ordered SrMg0.5Zn0.5CoF6 (space group P21/m, no. 11)
functional: ML-HSE
estimated E_gap: 5.17 eV

silver zinc scandium selenide (AgZn3ScSe5) (space group Pmn21, no. 31)
functional: ML-HSE
estimated E_gap: 2.39 eV

potassium sodium gallium fluoride (K2NaGaF6) (space group Fm-3m, no. 225)
functional: ML-HSE
estimated E_gap: 8.78 eV

NaSbTeS (space group C2/m)
functional: ML-HSE
estimated E_gap: 0.98 eV

S2 Te1 (space group Ccce, no. 68)
functional: ML-HSEsol
estimated E_gap: 0.97 eV

zinc cobalt rhodium oxide (ZnCoRhO4) (space group Imma, no. 74)
functional: ML-HSE
estimated E_gap: 2.77 eV

MgSnAs2 (space group I-42d)
functional: ML-DD-RSH-CAM with spin-orbit coupling
estimated E_gap: 1.35 eV

As3 Lu2 N7 (space group P-421m, no. 113)
functional: ML-HSEsol
estimated E_gap: 3.49 eV

F11 K2 Nb1 O5 Re2 (space group P-1, no. 2)
functional: ML-HSE
estimated E_gap: 5.04 eV

rubidium zinc chloride (Rb3ZnCl5) (space group R-3m, no. 166)
functional: ML-HSE
estimated E_gap: 5.68 eV

lead cesium niobium selenide (Pb2CsNb4Se12) (space group C2/m, no. 12)
functional: ML-HSE
estimated E_gap: 0.00 eV

bismuth gold indium oxide (Bi12AuIn19O48) (space group P1, no. 1)
functional: ML-HSE
estimated E_gap: 2.51 eV

ordered SrFeAs1.5P0.5 (space group Pm, no. 6)
functional: ML-HSE
estimated E_gap: 0.00 eV

barium copper zinc antimonide (Ba3Cu2Zn2Sb4) (space group P-3m1, no. 164)
functional: ML-HSE
estimated E_gap: 0.00 eV

cesium barium uranium sulfide (CsBa2US5) (space group Immm, no. 71)
functional: ML-HSE
estimated E_gap: 2.29 eV

copper platinum telluride (CuPt2Te2) (space group R-3m, no. 166)
functional: ML-HSE
estimated E_gap: 0.00 eV

magnesium zinc oxide (MgZn2O3) (space group P63mc, no. 186)
functional: ML-DD-r²SCANH with spin-orbit coupling
estimated E_gap: 4.46 eV

ordered PbZr0.4Ti0.6O3 (space group Pmm2, no. 25)
functional: ML-HSE
estimated E_gap: 3.33 eV

As9 Ca6 Cd1 P1 Si5 (space group P21/c, no. 14)
functional: ML-HSE
estimated E_gap: 1.49 eV

C1 F2 N2 Zn2 (space group P-3m1, no. 164)
functional: ML-HSE
estimated E_gap: 4.41 eV

cesium neptunium chloride (Cs4NpCl7) (space group C2/m, no. 12)
functional: ML-HSE
estimated E_gap: 3.58 eV

Ga3P (space group Pmmn)
functional: ML-HSE
estimated E_gap: 0.00 eV

Ca2 O8 Se3 (space group C2/m, no. 12)
functional: ML-HSE
estimated E_gap: 4.63 eV

RbHg2BSe4 (space group I-4)
functional: ML-HSE06 with spin-orbit coupling
estimated E_gap: 1.12 eV

ordered NaAl0.5Ga0.5Te2 (space group Cc, no. 9)
functional: ML-HSE
estimated E_gap: 2.25 eV

Lu2Pt2O7 (space group Fd-3m)
functional: ML-HSE
estimated E_gap: 3.36 eV

silver telluride (Ag2Te3) (space group Fdd2, no. 43)
functional: ML-HSE
estimated E_gap: 0.00 eV

calcium yttrium telluride (CaY2Te4) (space group Pnma, no. 62)
functional: ML-HSE
estimated E_gap: 1.39 eV

ordered Sr0.875Ca0.125MgSi (space group P-62m, no. 189)
functional: ML-HSE
estimated E_gap: 0.21 eV

scandium iridium sulfide (Sc6IrS4) (space group Cmcm, no. 63)
functional: ML-HSE
estimated E_gap: 0.00 eV

Cs-Hg-Ga-Sn compound Cs4HgGaSn2 (space group Pmma, no. 51)
functional: ML-HSE
estimated E_gap: 0.52 eV

C2 Ge1 Hf2 O12 Zr1 (space group P1, no. 1)
functional: ML-HSE
estimated E_gap: 5.59 eV